Surrogate-model predictions

crystal & theory & remark & result \\
\hline
Pm-3m Ti3InN(100) on P-3m1 Ge2As2Te5(0001) & ML-predicted r²SCAN+rVV10 & this method failed a lab check: work of separation & work of interfacial separation 1.97 J/m^2 \\
I41/amd GdVO4(110) on Pmc21 AlGaN2(010) [wurtzite (10-10)] & ML-predicted r²SCAN+rVV10 & - & work of interfacial separation 1.02 J/m^2 \\
P63mc CdS(11-20) on F-43m BeS(100) & ML-predicted r²SCAN+rVV10 & - & work of interfacial separation 1.19 J/m^2 \\
Cmcm ZrSi2(021) on Fm-3m NbN(100) & ML-predicted r²SCAN+rVV10 & - & work of interfacial separation 1.89 J/m^2 \\
Pm-3m VTc(110) on P-3m1 Rb2PtC2(10-10) & ML-predicted r²SCAN+rVV10 & this method failed a lab check: work of separation & work of interfacial separation 0.56 J/m^2 \\
Fm-3m Ag(111) on I-43m Pd16S7(110) & ML-predicted r²SCAN+rVV10 & - & work of interfacial separation 2.2 J/m^2 \\
P63/mmc MoTe2(0001) on R-3m B6P(0001) & ML-predicted r²SCAN+rVV10 & - & work of interfacial separation 0.8 J/m^2 \\
I-42d AgGaTe2(101) on F-43m ScPdSb(110) & ML-predicted r²SCAN+rVV10 & - & work of interfacial separation 1.2 J/m^2 \\
P63/mmc Co(10-10) on Pnma NiSi(111) & ML-predicted r²SCAN+rVV10 & - & work of interfacial separation 4.16 J/m^2 \\
Pm-3m CsPbBr3(110) on Pnma SrIn2O4(001) & ML-predicted r²SCAN+rVV10 & - & work of interfacial separation 0.8 J/m^2 \\
Pnnm CaBr2(100) on Fm-3m SrS(100) & ML-predicted r²SCAN+rVV10 & - & work of interfacial separation 0.48 J/m^2 \\
I4/mcm Pt3Ge(101) on R-3m Ti5Al2C3(0001) & ML-predicted r²SCAN+rVV10 & - & work of interfacial separation 5.14 J/m^2 \\
Pnnm OsSb2(110) on P21/m HfSe3(001) & ML-predicted r²SCAN+rVV10 & - & work of interfacial separation 0.43 J/m^2 \\
Fm-3m SrF2(111) on I4/mcm TlInSe2(100) & ML-predicted r²SCAN+rVV10 & - & work of interfacial separation 0.25 J/m^2 \\
CuPd(110) deposited on V-terminated cubic perovskite-structured SrVO3(001) & ML-predicted r²SCAN+rVV10 & this method has passed no lab check, and failed one on pairs that react & work of separation (WoS) 1.47 J/m^2 \\
P4/nmm CuMnAs(100) on R-3m AgInO2(11-20) & ML-predicted r²SCAN+rVV10 & this method failed a lab check: work of separation & work of interfacial separation 1.84 J/m^2 \\
R-3m SrCN2(01-12) on F-43m CdTe(110) & ML-predicted r²SCAN+rVV10 & - & work of interfacial separation 0.36 J/m^2 \\
Cu(111) deposited on TiAl-terminated antiperovskite-structured Ti3AlC(111) & ML-predicted r²SCAN+rVV10 & this method has passed no lab check, and failed one on pairs that react & work of separation (WoS) 3.69 J/m^2 \\
Cmcm Y3Ge4(001) on Pm-3m Ti3InN(111) & ML-predicted r²SCAN+rVV10 & - & work of interfacial separation 2.49 J/m^2 \\
Pm-3n Mo3Ge(100) on Fdd2 Ag2O3(010) & ML-predicted r²SCAN+rVV10 & this method failed a lab check: work of separation & work of interfacial separation 7.55 J/m^2 \\
Pm-3m LaMg(100) on R-3m Cs2O(10-14) & ML-predicted r²SCAN+rVV10 & this method failed a lab check: work of separation & work of interfacial separation 1.39 J/m^2 \\
Rh(001) deposited on antifluorite-structured Li2O(110) & ML-predicted r²SCAN+rVV10 & this method failed a lab check: a work of adhesion's change between two substrates & work of separation (WoS) 1.61 J/m^2 \\
P4/nmm BaHI(001) on P-3m1 Pr2O2S(0001) & ML-predicted r²SCAN+rVV10 & - & work of interfacial separation 0.21 J/m^2 \\
R-3m PtTe(0001) on P63/mmc Ti(10-11) & ML-predicted r²SCAN+rVV10 & - & work of interfacial separation 2.45 J/m^2 \\